Estimated by a model fitted to DFT

Formula; Method; Remark; Separation work [J m-2]
Fm-3m Rb2Se(111) on P-3m1 SnSe2(0001); estimated r2SCAN+rVV10; -; 0.2
P-62m TaN(10-11) on Pna21 ZnCl2(100); estimated r2SCAN+rVV10; this method failed a lab check: work of separation; 1.2
I4/mcm KN3(112) on P-4m2 Si3Ge(210) [diamond structure (310)]; estimated r2SCAN+rVV10; -; 1
Im-3m Ta(110) on Pnma Sb2Se3(100); estimated r2SCAN+rVV10; this method failed a lab check: work of separation; 2.8
BaTiF6(10-10) (R-3m)/YNbO4(010) (C2/c); estimated r2SCAN+rVV10; -; 0.6
Ti9Se2(010) (Pbam)/ZrO2(11-1) (P21/c); estimated r2SCAN+rVV10; this method failed a lab check: work of separation; 2.1
NdS(100) (Fm-3m)/LaGa2(10-11) (P6/mmm); estimated r2SCAN+rVV10; -; 1.2
Cr(110) (Im-3m)/LiF(100) (Fm-3m); estimated r2SCAN+rVV10; this method failed a lab check: work of separation; 0.4
MgPd(100) (Pm-3m)/Ni3P(100) (I-4); estimated r2SCAN+rVV10; -; 3.4
P4/mmm FePd(101) on I-42d CuBS2(110); estimated r2SCAN+rVV10; this method failed a lab check: work of separation; 1.5
YP(100) (Fm-3m)/Na(100) (Im-3m); estimated r2SCAN+rVV10; -; 0.7
HgPo(100) (Fm-3m)/AlF3(01-12) (R-3c); estimated r2SCAN+rVV10; this method failed a lab check: work of separation; 0.4
SrGa4(112) (I4/mmm)/Co2FeAl(100) (Fm-3m); estimated r2SCAN+rVV10; -; 3.4
Fm-3m InTe(111) on P41212 SiO2(101); estimated r2SCAN+rVV10; this method failed a lab check: work of separation; 1.6
Ti2AlN(0001) (P63/mmc)/Tl(10-10) (P63/mmc); estimated r2SCAN+rVV10; -; 2.4
K(100) (Im-3m)/Ca(100) (Fm-3m); estimated r2SCAN+rVV10; -; 0.4
TaN(11-20) (P-62m)/Sr2Nb5O9(001) (P4/mmm); estimated r2SCAN+rVV10; -; 2.1
Ta3B2(100) (P4/mbm)/Ni3S2(10-11) (R32); estimated r2SCAN+rVV10; -; 3.4
C2/m Pt3Si(10-1) on I-4 Zr3Te(100); estimated r2SCAN+rVV10; -; 4.1
YMg(100) (Pm-3m)/CuMnAs(001) (P4/nmm); estimated r2SCAN+rVV10; -; 3
P63/mmc Zr(0001) on P63/mmc BaAgSb(0001); estimated r2SCAN+rVV10; this method failed a lab check: work of separation; 0.7
Pm-3m NdCd(100) on P63/mmc Ti2GaN(0001); estimated r2SCAN+rVV10; -; 3
AuSn(0001) (P63/mmc)/Zr3AlN(001) (Cmcm); estimated r2SCAN+rVV10; -; 3
HoTl(110) (Pm-3m)/LaMg3(110) (Fm-3m); estimated r2SCAN+rVV10; -; 1.9
CuBSe2(101) (I-42d)/HfO2(210) (Pca21); estimated r2SCAN+rVV10; -; 1.3
P4/mmm TaRu(101) on R-3m Bi2Te3(0001); estimated r2SCAN+rVV10; this method failed a lab check: work of separation; 1.9
AlPO4(10-10) (P3121)/GaF3(01-12) (R-3c); estimated r2SCAN+rVV10; -; 1.4
Sr3Ti2O7(001) (I4/mmm)/BaTiO3(100) (P4mm); estimated r2SCAN+rVV10; -; 3
NbTe2(20-1) (C2/m)/4H SiC(11-20); estimated r2SCAN+rVV10; this method failed a lab check: work of separation; 0.4
HfSiS(001) (P4/nmm)/TaN(100) (Fm-3m); estimated r2SCAN+rVV10; -; 1.2
V3B2(201) (P4/mbm)/Ni3S2(10-11) (R32); estimated r2SCAN+rVV10; -; 3.2
P-3m1 SnS2(0001) on R-3m MgCN2(01-12); estimated r2SCAN+rVV10; -; 0.3